Surrogate-model predictions for materials that may not exist.

| Compound | Space group | Case | Method | Remark | Result |
|---|---|---|---|---|---|
| HgBe₂Te₃ | Fdd2 | - | ML-HSE06 with spin-orbit coupling | - | predicted band gap 1.91 eV |
| Y₃Pd₂Ag₃ | P6̄2m | (101̄0) surface | ML-r²SCAN+rVV10 | - | surface energy per unit area 1.38 J/m² |
| KLiPaS3 | Cmcm | - | ML-HSE06 | - | optical dielectric constant 4.39 |
| HfCrCd₄AgTe₅S₃ | Imma | - | ML-r²SCAN and PBEsol+U | - | optical dielectric constant 12.4 |
| Ca₆Hf₂Zr₄Zn₁₄Ir | P6/mmm | - | ML-r2SCAN | - | ΔEf -0.28 eV/atom |
| HfCr₃C₄ | Pm3̄m | Hf_Cr + Cr_Hf antisite pair, charge: 0 | ML-r2SCAN | - | formation energy of a pair of neighbouring anti-site defects 0.05 eV |
| Si2H8KTaF6N2 | Pnma | - | ML-r²SCAN+rVV10 | - | effective mass of electrons 16.1 m₀ |
| MgAlNbMoN₄ | Pbcm | (010) surface | ML-r2SCAN | - | surface energy per unit area 2.59 J/m² |
| NaB₄CN₃ | P6̄2m | neutral vacancy on the N sublattice, nitrogen-rich environment | ML-r2SCAN | - | ΔEf 7.20 eV |
| In₀.₁₂₅Al₀.₁₂₅Ga₀.₇₅N–AlN heterointerface on GaN(101̄0) | - | - | ML-HSE06 + spin-orbit coupling | this method failed a lab check | VBO (In₀.₁₂₅Al₀.₁₂₅Ga₀.₇₅N relative to AlN) 0.66 eV |
| In3Ge | P3m1 | (0001) surface | ML-RPBE | - | DFT (RPBE) adsorption energy for O* 0.63 eV |
| AlZn₃InGa₃Se₁₀ | R3 | - | ML-r2SCAN | - | electronic dielectric permittivity εel (r2SCAN meta-GGA) 6.71 |